- tetragonal CuNi2Pd2 (I4/m): ML-r²SCAN 450 nm reflectance 62.4 %